Estimates from a network trained on simulations for possibly hypothetical materials

At the ML-r²SCAN+rVV10 level, a-Si$_{35.5}$Ca$_{4.4}$O$_{29.4}$N$_{30.6}$ (remark: a learned potential made the glass) shows a density (d) of 2.8 g/cm^3.